Machine-learning estimates, not calculations

1. 3C-silicon carbide, C_Si–Cu_i complex: ML-predicted HSE06 hybrid DFT pairing energy (C_Si (q = 0) + Cu_i (q = +1) → (C_Si-Cu_i) (q = +1), energy released on pairing) 0.77 eV